Sample: C0.95Sb0.05. Known ML-estimated static relative permittivity: 6.8.

Sample: PbHf0.34Ti0.66O3. Known ML-estimated static relative permittivity: 320.